Recall that the ML-estimated high-frequency permittivity of NaSiNbO5 is 3.4.

Moreover, Ti0.5Hf0.5N0.98 has an ML-estimated hardness of 31.6 GPa.

The ML-estimated formation enthalpy per atom shown by Fm-3m HoO2 is -3.3 eV/atom.

Example 2.3. La0.85Ce0.15LuO3 (#164) has an ML-estimated band gap of 4.49 eV.

At 300 K, Gd1.94Yb0.06Sn2O7 has an ML-estimated band-gap energy of 4.54 eV.

It is known that Yb0.25Cu0.75 (#225) has an ML-estimated coefficient of thermal expansion of 16.6 ×10⁻⁶ K⁻¹.

Property summary for Be0.02Zn0.98Se: ML-estimated thermal conductivity, 11.7 W/(m K).

Ca1 Mn1 O2 is known to have a room-temperature ML-estimated bandgap of 3.62 eV.

Recall that the ML-estimated thermal conductivity λ of Cu1 Ga3 Li3 Se7 is 2.85 W/(m K).

The tabulated ML-estimated formation enthalpy of Fe1 Hf1 (space group #221) is -0.32 eV/atom.

The ML-estimated band gap of Sn0.91Ag0.09O2 is usually quoted as 3.6 electronvolts.

Near room temperature, the ML-estimated static dielectric constant of Al0.9Ga0.1N (#186) is 9.7.

O3 Re7 (#186); ML-estimated compression modulus; 351 gigapascals

For As4 Tb3, the room-temperature ML-estimated bulk modulus B is 88 GPa.

yeah Li2CdSiS3.98O0.02 has an ML-estimated band gap of 4.1 electron volts

V0.79Pd0.21 (space group #225): ML-estimated characteristic Debye temperature = 410 K